Machine-learning estimates, not calculations

film of cubic Ir (111) on cubic CdTe (111)B | ML-estimated r2SCAN+rVV10 (remark: this method failed a lab check: work of separation) | separation work 1.84 J m-2